Estimated by a model fitted to DFT

- HfO2 in Pca21, Nb on Hf's site next to Si on Hf's site: estimated HSE06 hybrid DFT binding energy of the complex (positive if bound) for (Nb<sub>Hf</sub>-Si<sub>Hf</sub>)[3+] formed from Nb<sub>Hf</sub>[1+] + Si<sub>Hf</sub>[1+] + h⁺ 0.28 eV